However they are worded, all statements below give machine-learned estimates of the named method's results, not calculations or measurements. Some random noise has been added.

For reference, the estimated r2SCAN+rVV10 impurity-modified work of separation for an overlayer of cobalt(0001) on PtCoO₂(011̄2) (delafossite type) with 7.2 N atoms per square nanometre at the buried interface (remark: this method has passed no lab check, and failed one on pairs that react) is 1.60 J/m^2.
With the estimated DFT-r2SCAN functional, the impurity-modified work of separation for the interface between cobalt(0001) and lithium fluoride (001) (rock salt type) containing a sheet density of 7.9e14 Si atoms per cm² (remark: not checked against measurements) works out to 0.0 J/m^2.
Question: For cobalt(0001) in contact with aluminum nitride (101̄0) (wurtzite type) across an interface containing B at a dose of 4.1e14 cm^-2 (remark: this method failed its lab check), what is the relaxed separation work in estimated r2SCAN+rVV10? Answer: 3.0 J/m^2.
Q: What is the estimated r2SCAN+rVV10 interfacial work of separation for tungsten(110) on Sr-terminated SrVO₃(001) (cubic perovskite type) with Cl at a dose of 1.4e15 cm^-2 where the two meet (remark: this method has passed no lab check, and failed one on pairs that react)? A: 1.9 J/m^2.
For the iridium(001)/tantalum pentoxide (110) (B-type pentoxide type) boundary decorated with an amount of F equivalent to 1/3 ML (remark: not checked against measurements), the relaxed work of adhesion at the estimated DFT-r2SCAN level of theory is about 0.7 J/m^2.
For PtCoO₂(011̄2) (delafossite type) coated with nickel(001), with 5.1 atoms/nm² of H at the boundary (remark: this method has passed no lab check, and failed one on pairs that react), estimated r2SCAN+rVV10 gives the relaxed separation work (lower of the values for leaving the impurity on the film or on the substrate) as 2.9 J/m^2.
Estimated r2SCAN+rVV10 puts the relaxed work of separation for chromium(110) bonded to Ta-terminated tantalum nitride (0001) (tungsten carbide structure) with 7.4 atoms of Zr per square nanometre in between (remark: this method has passed no lab check, and failed one on pairs that react) at about 3.0 J/m^2.
System: calcium fluoride (110) (fluorite type) coated with ruthenium aluminide (110), with F at 3.6 atoms per nm² at the boundary (remark: this method failed a lab check: a work of adhesion's change between two substrates); functional: estimated r2SCAN+rVV10; relaxed work of separation (cost per unit area of detaching the film, with the impurity on the more favourable face): about 0.79 J/m^2.
Estimated r2SCAN+rVV10 puts the relaxed work of adhesion for the palladium(111)/molybdenum diboride (101̄4) (rhombohedral molybdenum diboride type) interface after the addition of S at a dose of 2.9e14 cm^-2 (remark: this method has passed no lab check, and failed one on pairs that react) at about 3.16 J/m^2.
This section concerns a layer of titanium nitride (001) on a substrate of divanadium carbide (110) (ζ-Fe2N type) with an amount of N equivalent to 0.33 ML sandwiched between them (remark: this method has passed no lab check, and failed one on pairs that react), whose work of separation (relaxed, with the impurity staying on whichever surface gives the lower energy) in estimated r2SCAN+rVV10 is 1.9 J/m^2.
